germanium–Ga0.75Al0.25As heterointerface on GaP0.875Sb0.125(110) | ML-HSE06 + SOC (remark: this method failed a lab check) | hole barrier from the first layer into the second layer: 0.78 eV
In0.25Ga0.75As0.1875P0.8125–In0.125Al0.875P0.75Sb0.25 heterointerface on InP(001) | ML-HSE06 + SOC (remark: this method failed a lab check) | hole barrier from the first layer into the second layer: 0.11 eV
In0.3125Al0.125Ga0.5625P0.4375Sb0.5625–In0.25Ga0.75P0.375Sb0.625 heterointerface on InP(001) | ML-HSE06 + SOC (remark: this method failed a lab check) | hole barrier from the first layer into the second layer: -0.15 eV
Ga0.75Al0.25As–gallium arsenide heterointerface on In0.1875Al0.8125P(001) | ML-HSE06 + SOC (remark: this method failed a lab check) | hole barrier from the first layer into the second layer: -0.16 eV
Hg0.3125Zn0.6875S0.3125Se0.6875–Ga0.125Al0.875As heterointerface on GaAs(110) | ML-HSE06 + SOC (remark: this method failed a lab check) | hole barrier from the first layer into the second layer: -0.31 eV
AlAs0.75P0.25/Al0.6875Ga0.3125As0.5625P0.4375 on GaAs(001) | ML-HSE06 + SOC (remark: this method failed a lab check) | hole barrier from the first layer into the second layer: -0.13 eV
Al0.875Ga0.125As0.8125Sb0.1875–Al0.25In0.75As heterointerface on Al0.5Ga0.5P(001) | ML-HSE06 + SOC (remark: this method failed a lab check) | hole barrier from the first layer into the second layer: -0.23 eV
aluminum antimonide–CdTe0.125Se0.875 heterointerface on InAs(001) | ML-HSE06 + SOC (remark: this method failed a lab check) | hole barrier from the first layer into the second layer: 0.97 eV
Al0.1875Ga0.8125As0.8125Sb0.1875–ZnTe0.3125Se0.6875 heterointerface on AlAs0.75Sb0.25(001) | ML-HSE06 + SOC (remark: this method failed a lab check) | hole barrier from the first layer into the second layer: 0.61 eV
Ga0.6875In0.3125As–Al0.4375Ga0.5625As0.8125Sb0.1875 heterointerface on In0.375Al0.625As(001) | ML-HSE06 + SOC (remark: this method failed a lab check) | hole barrier from the first layer into the second layer: 0.01 eV
aluminum nitride–In0.125Al0.75Ga0.125N heterointerface on GaN(0001) | ML-HSE06 + SOC (remark: this method failed a lab check) | hole barrier from the first layer into the second layer: -0.14 eV
Cd0.1875Mg0.8125S0.3125Se0.6875–GaP0.4375As0.5625 heterointerface on AlP(110) | ML-HSE06 + SOC (remark: this method failed a lab check) | hole barrier from the first layer into the second layer: -1.42 eV
In0.6875Al0.1875Ga0.125As/In0.9375Al0.0625As on InP(110) | ML-HSE06 + SOC (remark: this method failed a lab check) | hole barrier from the first layer into the second layer: -0.17 eV
Ga0.6875In0.3125As–germanium heterointerface on AlAs(001) | ML-HSE06 + SOC (remark: this method failed a lab check) | hole barrier from the first layer into the second layer: -0.44 eV
Ga0.3125Al0.6875As–AlP0.125As0.875 heterointerface on GaAs(001) | ML-HSE06 + SOC (remark: this method failed a lab check) | hole barrier from the first layer into the second layer: 0.24 eV
Zn0.1875Cd0.8125S0.0625Se0.9375–In0.1875Ga0.8125As0.9375P0.0625 heterointerface on Si0.125Ge0.875(001) | ML-HSE06 + SOC (remark: this method failed a lab check) | hole barrier from the first layer into the second layer: -0.70 eV
Cd0.5Zn0.5Se–GaSb0.5625As0.4375 heterointerface on InP(001) | ML-HSE06 + SOC (remark: this method failed a lab check) | hole barrier from the first layer into the second layer: -1.31 eV
InP/In0.6875Ga0.3125As0.375P0.625 on GaAs(001) | ML-HSE06 + SOC (remark: this method failed a lab check) | hole barrier from the first layer into the second layer: -0.17 eV
In0.1875Al0.625Ga0.1875As0.5P0.5–Ge0.53125Si0.46875 heterointerface on In0.0625Ga0.9375As(001) | ML-HSE06 + SOC (remark: this method failed a lab check) | hole barrier from the first layer into the second layer: -0.79 eV
GaSb/AlP0.375Sb0.625 on GaSb(001) | ML-HSE06 + SOC (remark: this method failed a lab check) | hole barrier from the first layer into the second layer: 0.55 eV
AlAs/Zn0.125Cd0.4375Mg0.4375S on In0.5Al0.5As(001) | ML-HSE06 + SOC (remark: this method failed a lab check) | hole barrier from the first layer into the second layer: 1.44 eV
In0.125Al0.8125Ga0.0625P–aluminum phosphide heterointerface on AlAs0.75Sb0.25(001) | ML-HSE06 + SOC (remark: this method failed a lab check) | hole barrier from the first layer into the second layer: 0.06 eV
ZnS0.5625Se0.125Te0.3125–indium arsenide heterointerface on InP(110) | ML-HSE06 + SOC (remark: this method failed a lab check) | hole barrier from the first layer into the second layer: -0.64 eV
Al0.9375Ga0.0625As0.6875P0.3125–GaP0.4375As0.5625 heterointerface on GaAs(001) | ML-HSE06 + SOC (remark: this method failed a lab check) | hole barrier from the first layer into the second layer: -0.52 eV
AlP0.6875As0.3125–In0.5Al0.25Ga0.25P heterointerface on GaAs(001) | ML-HSE06 + SOC (remark: this method failed a lab check) | hole barrier from the first layer into the second layer: -0.14 eV
Ga0.5In0.5As–indium arsenide heterointerface on In0.6875Ga0.3125Sb(001) | ML-HSE06 + SOC (remark: this method failed a lab check) | hole barrier from the first layer into the second layer: 0.17 eV
In0.3125Al0.6875As0.875Sb0.125–MgSe0.9375S0.0625 heterointerface on AlAs(001) | ML-HSE06 + SOC (remark: this method failed a lab check) | hole barrier from the first layer into the second layer: 1.92 eV
Al0.625Ga0.375As0.25Sb0.75/AlAs0.375Sb0.625 on GaSb(110) | ML-HSE06 + SOC (remark: this method failed a lab check) | hole barrier from the first layer into the second layer: 0.22 eV
In0.375Al0.625Sb/MgTe on InSb(110) | ML-HSE06 + SOC (remark: this method failed a lab check) | hole barrier from the first layer into the second layer: 1.39 eV
Cd0.8125Hg0.1875S–In0.5Ga0.5As0.8125P0.1875 heterointerface on In0.875Al0.125P(001) | ML-HSE06 + SOC (remark: this method failed a lab check) | hole barrier from the first layer into the second layer: -1.11 eV
Ga0.3125Al0.6875As–Al0.125Ga0.875As0.75P0.25 heterointerface on GaAs(001) | ML-HSE06 + SOC (remark: this method failed a lab check) | hole barrier from the first layer into the second layer: -0.25 eV
Al0.0625Ga0.9375As0.375P0.625–In0.6875Ga0.3125As0.25P0.75 heterointerface on In0.5Al0.5P(001) | ML-HSE06 + SOC (remark: this method failed a lab check) | hole barrier from the first layer into the second layer: 0.03 eV